Rough figures, taken from calculations and perturbed at random

Calculations on the nearest-neighbour pair of one Si atom in place of a host Hf atom and F at a site normally held by O in polar orthorhombic HfO2 (Pca21) with approximate HSE06 yield a complex binding energy for total charge +1 of 1.14 eV.
With approximate HSE06, we obtain for Au on Si's site next to interstitial Li in diamond cubic Si a binding energy (positive if they attract) (Au_Si(0) + Li_i(+1) → Au_Si–Li_i(+1)) of 0.25 eV.